Neural-network predictions for known or invented materials (not calculations).

* Ca<sub>2</sub>BiScBr<sub>6</sub> in P2<sub>1</sub>/c: ML-r²SCAN high-frequency relative permittivity 4.40
* LaGeSbO<sub>6</sub> in P312: ML-HSE high-frequency relative permittivity 3.51
* TeNiO<sub>4</sub> in I4<sub>1</sub>/a: ML-r²SCAN+U and HSE06 high-frequency relative permittivity 4.21
* CaGe<sub>3</sub>S<sub>4</sub> in Pm: ML-r²SCAN ε<sub>∞</sub> (r2SCAN) 11.8
* ordered Na<sub>5.5</sub>Li<sub>5.5</sub>Al<sub>4</sub>AgF<sub>24</sub> in R-3: ML-r²SCAN high-frequency relative permittivity 1.98
* ordered Mo<sub>0.125</sub>W<sub>0.875</sub>SeS in P3: ML-r²SCAN and r²SCAN+rVV10 high-frequency relative permittivity 10.8
* MgFeF<sub>5</sub> in P-1: ML-HSE06, on the structure from r²SCAN+U high-frequency relative permittivity 2.19
* Ge<sub>4</sub>SnS<sub>6</sub> in Cc: ML-r²SCAN and r²SCAN+rVV10 high-frequency relative permittivity 7.95
* NbSbO<sub>4</sub> in I4<sub>1</sub>/amd: ML-r²SCAN ε<sub>∞</sub> (r2SCAN) 6.53
* TiMn2Sn7O20 in Cmmm: ML-r²SCAN high-frequency relative permittivity 5.12
* Ge(SO<sub>3</sub>)<sub>2</sub> in P2<sub>1</sub>/c: ML-r²SCAN high-frequency relative permittivity 3.04
* Sc<sub>7</sub>B<sub>3</sub>W<sub>3</sub>O<sub>24</sub> in R-3: ML-PBE0 high-frequency relative permittivity 4.18
* ErYLa<sub>2</sub>Se<sub>6</sub> in Pmc2<sub>1</sub>: ML-r²SCAN high-frequency relative permittivity 8.0
* Sr2PtHfO6 in C2/m: ML-HSE high-frequency relative permittivity 4.70
* YV<sub>2</sub>InO<sub>8</sub> in P2<sub>1</sub>/m: ML-HSE high-frequency relative permittivity 4.00
* Ta<sub>8</sub>CuHgO<sub>22</sub> in P2/m: ML-HSE high-frequency relative permittivity 4.73